Values estimated by a neural network for known or invented materials (not calculations).

Crystal & Symmetry & Functional & Conduction-band effective mass [m_e] \\
\hline
HfF$_{3}$ & P2$_{1}$/c & ML-r2SCAN+rVV10 & 2.6 \\
P$_{2}$H$_{11}$C$_{3}$O$_{2}$ & P312 & ML-r2SCAN+rVV10 & 1.2 \\
AcAlPbO6 & P312 & ML-r2SCAN+U & 0.7 \\
C$_{16}$H$_{12}$ScCl$_{2}$N$_{4}$O$_{2}$ & C2/c & ML-r2SCAN+rVV10 & 9 \\
Zn$_{3}$MgBr$_{6}$Cl$_{2}$ & Pm & ML-r2SCAN+rVV10 & 0.4 \\
La$_{3}$CBr$_{5}$ & P$\bar{1}$ & ML-r2SCAN+rVV10 & 2.5 \\
CoOH & P2$_{1}$ & ML-r2SCAN+rVV10 & 3 \\
I$_{6}$H$_{4}$Au$_{2}$Cl$_{6}$As$_{2}$S$_{2}$ & C2/c & ML-r2SCAN+rVV10 & 0.9 \\
CsLi$_{3}$Ag$_{2}$Ir$_{2}$F$_{12}$ & Fm$\bar{3}$m & ML-r2SCAN meta-GGA & 0.8 \\
K2Cd6Te7 & P42nm & ML-r2SCAN+rVV10 & 0.17 \\
GaPuO$_{4}$ & P$\bar{1}$ & ML-r2SCAN meta-GGA & 5 \\
Tl$_{2}$CdSnSe$_{4}$ & I$\bar{4}$2m & ML-r2SCAN+rVV10 & 0.4 \\
Y5Tc2O12 & C2/m & ML-r2SCAN meta-GGA & 10 \\
Sr4ZnO5 & Pca21 & ML-r2SCAN meta-GGA & 0.4 \\
C$_{8}$H$_{6}$BeClN$_{3}$O$_{3}$S & P2$_{1}$ & ML-r2SCAN+rVV10 & 7 \\
CaGaON & Pmc2$_{1}$ & ML-HSE06 with spin-orbit coupling where it matters, over all directions & 0.3 \\